Approximate values from a learned model for real and hypothetical materials (not calculations).

At the ML-r²SCAN level, the (011) face of CrLa2S6Y (#14) (from the bulk band edges) shows an ionization potential (IP) of 5.19 eV.

At the ML-HSE06 level, the (010) face of CaF5V (#15) (from the bulk band edges) shows an ionization potential (IP) of 7.40 eV.

At the ML-r²SCAN level, the (010) face of FLa3N4Si (#62) (from the bulk band edges) shows an ionization potential (IP) of 2.41 eV.

At the ML-HSE06 level, the (10-1) face of GaSe2 (#2) (from the bulk band edges) shows an ionization potential (IP) of 5.77 eV.

At the ML-r²SCAN level, the (001) face of CdMg2S4Sn (#121) (from the bulk band edges) shows an ionization potential (IP) of 5.34 eV.

According to ML-r²SCAN+rVV10, the (120) face of Cs2Mn3Te4 (#72) (from the bulk band edges) has an ionization potential (IP) of 4.51 eV.

According to ML-r²SCAN, the (01-2) face of BaC8MgO14 (#2) (from the bulk band edges) has an ionization potential (IP) of 7.37 eV.

At the ML-HSE06 level, the (001) face of AsLiO6Pr2 (#14) (from the bulk band edges) (remark: 4f levels left out) shows an ionization potential (IP) of 5.86 eV.

According to ML-r²SCAN+rVV10, the (11-20) face of Ba3CTe (#194) (from the bulk band edges) has an ionization potential (IP) of 2.48 eV.

According to ML-r²SCAN+rVV10, the (110) surface of K2S (Fm-3m) (from the bulk band edges) has an ionization potential (IP) of 4.05 eV.

According to ML-r²SCAN, the (112) surface of Nb2FeOsSb2 (P-4m2) (from the bulk band edges) has an ionization potential (IP) of 4.35 eV.

At the ML-HSE06 level, the (11-20) surface of KSr5Mg4Ge3P3 (P63/mcm) (from the bulk band edges) shows an ionization potential (IP) of 2.47 eV.

According to ML-HSE06, the (110) face of LaSeTeTl (#216) (from the bulk band edges) has an ionization potential (IP) of 4.63 eV.

At the ML-r²SCAN+U level, the (10-2) face of CrF7Sr2 (#14) (from the bulk band edges) shows an ionization potential (IP) of 7.11 eV.

According to ML-r²SCAN, the (100) surface of CsTi2H2F11 (P-1) (from the bulk band edges) has an ionization potential (IP) of 10.08 eV.

According to ML-HSE06, the (11-2) face of N6Sc2Zr3 (#12) (from the bulk band edges) has an ionization potential (IP) of 4.62 eV.

At the ML-r²SCAN level, the (31-1) face of AuLi3Mg2O6 (#12) (from the bulk band edges) shows an ionization potential (IP) of 6.17 eV.

At the ML-r²SCAN+rVV10 level, the (001) surface of LiIn3P2Se2 (P-4m2) (from the bulk band edges) shows an ionization potential (IP) of 4.79 eV.

At the ML-HSE06 level, the (100) face of Ca2Ge2O7Zn (#113) (from the bulk band edges) shows an ionization potential (IP) of 8.31 eV.

At the ML-r²SCAN level, the (11-20) face of MgS2Ti (#194) (from the bulk band edges) shows an ionization potential (IP) of 3.96 eV.

According to ML-HSE06, the (11-20) surface of Ba4LuNbGa3O12 (R-3c) (from the bulk band edges) has an ionization potential (IP) of 2.84 eV.

At the ML-r²SCAN+rVV10 level, the (11-20) face of In4MgP4Se (#160) (from the bulk band edges) shows an ionization potential (IP) of 5.44 eV.

At the ML-r²SCAN+rVV10 level, the (001) face of Au3Ga3S2Se4 (#2) (from the bulk band edges) shows an ionization potential (IP) of 5.76 eV.

According to ML-HSE06, the (10-11) surface of Zn2GeF6 (P-31m) (from the bulk band edges) has an ionization potential (IP) of 7.62 eV.

At the ML-r²SCAN level, the (100) face of CaLa2O4 (#62) (from the bulk band edges) shows an ionization potential (IP) of 4.27 eV.

According to ML-HSE06, the (100) surface of Rb7PaTe6S4 (Cmmm) (from the bulk band edges) has an ionization potential (IP) of 4.22 eV.

According to ML-HSE06, the (001) surface of C18H28Cl4P4O10S2Zn (P-1) (from the bulk band edges) has an ionization potential (IP) of 6.59 eV.

According to ML-HSE06, the (10-10) face of CuGa15O48Si16 (#157) (from the bulk band edges) has an ionization potential (IP) of 5.37 eV.

According to ML-r²SCAN, the (100) surface of Mg2CuFeO3S (P4/nmm) (from the bulk band edges) has an ionization potential (IP) of 4.14 eV.

According to ML-HSE06, the (100) face of La2PbSe4 (#122) (from the bulk band edges) has an ionization potential (IP) of 5.03 eV.

According to ML-HSE06, the (001) face of BeGeN2 (#122) (from the bulk band edges) has an ionization potential (IP) of 6.92 eV.

At the ML-HSE06 level, the (131) surface of LaYCrSbO7 (C2/m) (from the bulk band edges) shows an ionization potential (IP) of 6.47 eV.